## Rb$_{2}$ZnO$_{2}$ (P6$_{4}$22, hexagonal)
ML-r²SCAN with spin–orbit coupling results
conduction spin splitting: 0.0 meV

## CaNpBr$_{6}$ (C2/m, monoclinic)
ML-r²SCAN+rVV10 results
cohesive energy: 3.85 eV/atom

## Li$_{2}$Mg$_{29}$Ge$_{2}$Te$_{32}$ (P$\bar{4}$m2, tetragonal), interstitial hydrogen atom
ML-r²SCAN, against HSE06's band edges results
defect's deepest level, from the nearer band edge: 0.59 eV

## Fe$_{2}$Co$_{7}$Al$_{2}$S$_{8}$ (Imm2, orthorhombic)
ML-r2SCAN results
size of the spin polarisation at Fermi level: 1.4 %